F-43m BP(110) on Pnma GeS(100) | ML-r²SCAN+rVV10 with HSE06 band edges | valence-band offset (BP minus GeS) 0.0 eV
cubic Co3As (cobalt arsenide) in Fm-3m, #225 | ML-r²SCAN | heat of formation 0.1 eV atom⁻¹
tetragonal Y2GaN3 (yttrium gallium nitride) in I41/a, #88 | ML-r²SCAN | εs 28
crystalline RhTa on amorphous Al2O3 | ML-r²SCAN (remark: a learned potential made the glass) | rigid work of separation 3.1 J/m^2